| crystal | theory | remark | result |
|---|---|---|---|
| amorphous La36Mg35Ge29 oxide | ML-HSE | a learned potential made the glass | predicted electronic gap counting tail states 4.96 eV |
| amorphous Si84Mn16 oxide | ML-HSE | a learned potential made the glass | predicted electronic gap counting tail states 5.02 eV |
| a-Se-Sb-Ge-As (23 at.% Sb, 7 at.% Ge and 7 at.% As, balance Se) | ML-HSE | a learned potential made the glass | predicted energy gap excluding band tails 2.02 eV |
| a-S-Sb-Te-Se (27 at.% Sb, 21 at.% Te and 18 at.% Se, balance S) | ML-r²SCAN+D3 | a learned potential made the glass | predicted energy gap excluding band tails 1.11 eV |
| amorphous aluminum magnesium oxide (Al0.63Mg0.37O1.315) | ML-r²SCAN | a learned potential made the glass | predicted electronic gap counting tail states 3.77 eV |
| a-Te-Ge-Ga (39 at.% Ge and 7 at.% Ga, balance Te) | ML-r²SCAN+D3 | a learned potential made the glass | predicted energy gap excluding band tails 0.99 eV |
| amorphous Ge36Si8Te42S14 | ML-r²SCAN+D3 | a learned potential made the glass | predicted energy gap excluding band tails 1.16 eV |
| a-Si25Ta9.2O51.3N14.5 | ML-HSE | a learned potential made the glass | predicted electronic gap counting tail states 3.51 eV |
| a-Al25.2Si13.6O53.9N7.3 | ML-r²SCAN | a learned potential made the glass | predicted electronic gap counting tail states 3.68 eV |
| a-Ti17.7Si17O57.5N7.8 | ML-HSE | a learned potential made the glass | predicted electronic gap counting tail states 3.42 eV |
| a-Ta17.7Si13.4Mg4.2O43.3N21.3 | ML-r²SCAN | a learned potential made the glass | predicted electronic gap counting tail states 2.52 eV |
| amorphous Al41Ta28Sb17Sr14 oxide | ML-r²SCAN | a learned potential made the glass | predicted electronic gap counting tail states 3.78 eV |
| a-S-Sb-As-Ge-Te (27 at.% Sb, 19 at.% As, 11 at.% Ge and 11 at.% Te, balance S) | ML-r²SCAN+D3 | a learned potential made the glass | predicted energy gap excluding band tails 1.34 eV |
| a-S-Ge-Sb (27 at.% Ge and 4 at.% Sb, balance S) | ML-r²SCAN+D3 | a learned potential made the glass | predicted energy gap excluding band tails 2.37 eV |
| amorphous aluminum scandium silicon oxide (Al0.71Sc0.21Si0.08O1.54) | ML-r²SCAN | a learned potential made the glass | predicted electronic gap counting tail states 4.24 eV |
| a-Si-Al-Sr-O (cation ratio Si:Al:Sr = 84:9:7) | ML-r²SCAN | a learned potential made the glass | predicted electronic gap counting tail states 4.66 eV |
| a-Si23.5Mg20O35.6N20.9 | ML-r²SCAN | a learned potential made the glass | predicted electronic gap counting tail states 3.21 eV |
| a-Ge32.6Ti2.1O57.5N7.8 | ML-HSE | a learned potential made the glass | predicted electronic gap counting tail states 3.85 eV |
| a-Zn28.9Mg11.8La8.3O46.4N4.6 | ML-HSE | a learned potential made the glass | predicted electronic gap counting tail states 3.41 eV |
| amorphous silicon lanthanum aluminum oxide (Si0.6La0.21Al0.19O1.8) | ML-HSE | a learned potential made the glass | predicted electronic gap counting tail states 5.72 eV |
| amorphous Si53Ta47 oxynitride with 34% N | ML-r²SCAN | a learned potential made the glass | predicted electronic gap counting tail states 2.43 eV |
| a-Si-Y-O (cation ratio Si:Y = 87:13) | ML-HSE | a learned potential made the glass | predicted electronic gap counting tail states 6.09 eV |
| amorphous aluminum hafnium yttrium oxide (Al0.5Hf0.27Y0.23O1.635) | ML-r²SCAN | a learned potential made the glass | predicted electronic gap counting tail states 4.26 eV |
| a-Te-S-Sb-Ge (29 at.% S, 15 at.% Sb and 8 at.% Ge, balance Te) | ML-HSE | a learned potential made the glass | predicted energy gap excluding band tails 1.49 eV |